ordered CuSb0.5As0.5 (Amm2, #38)
functional: ML-r2SCAN meta-GGA
imaginary dielectric function ε2 (interband only) at 1 eV: 28.6

intermetallic La2Fe3Zn4Ga (P6/mmm, #191)
functional: ML-r2SCAN meta-GGA
imaginary dielectric function ε2 (interband only) at 1 eV: 42.3

intermetallic NiSnAl (P4/nmm, #129)
functional: ML-r2SCAN meta-GGA
imaginary dielectric function ε2 (interband only) at 1 eV: 14.1

intermetallic La3Ba2Ca4 (C2/m, #12)
functional: ML-r2SCAN meta-GGA
imaginary dielectric function ε2 (interband only) at 1 eV: 33.4

manganese tantalum selenide (MnTa2Se6) (C2/m, #12)
functional: ML-r2SCAN meta-GGA
imaginary dielectric function ε2 (interband only) at 1 eV: 8.9

scandium palladium phosphide (ScPd5P2) (I4/mmm, #139)
functional: ML-r2SCAN meta-GGA
imaginary dielectric function ε2 (interband only) at 1 eV: 28.0

AlNi2Rh9Sn2Zn (P3m1, #156)
functional: ML-r2SCAN meta-GGA
imaginary dielectric function ε2 (interband only) at 1 eV: 55.2

intermetallic Sn4RhCo2In (R-3m, #166)
functional: ML-r2SCAN meta-GGA
imaginary dielectric function ε2 (interband only) at 1 eV: 33.5

intermetallic LaCuTaMg2 (I-4m2, #119)
functional: ML-r2SCAN meta-GGA
imaginary dielectric function ε2 (interband only) at 1 eV: 39.0

Ru5CuGa6 (Immm)
functional: ML-r2SCAN meta-GGA
imaginary dielectric function ε2 (interband only) at 1 eV: 21.9

lanthanum iridium silicide (La4Ir7Si6) (Im-3m, #229)
functional: ML-r2SCAN meta-GGA
imaginary dielectric function ε2 (interband only) at 1 eV: 12.0

intermetallic HfAuPt2 (P4/mmm, #123)
functional: ML-r2SCAN meta-GGA
imaginary dielectric function ε2 (interband only) at 1 eV: 7.3

Ru3Sc2Ta5V5W5 (P-6m2, #187)
functional: ML-r2SCAN meta-GGA
imaginary dielectric function ε2 (interband only) at 1 eV: 48.5

intermetallic Sc3Cu7In2 (R-3m, #166)
functional: ML-r2SCAN meta-GGA
imaginary dielectric function ε2 (interband only) at 1 eV: 34.1

BiCOTh3 (P-3m1, #164)
functional: ML-r2SCAN meta-GGA
imaginary dielectric function ε2 (interband only) at 1 eV: 21.7

lanthanum palladium phosphide (La4PdP) (C2/c, #15)
functional: ML-r2SCAN meta-GGA
imaginary dielectric function ε2 (interband only) at 1 eV: 38.4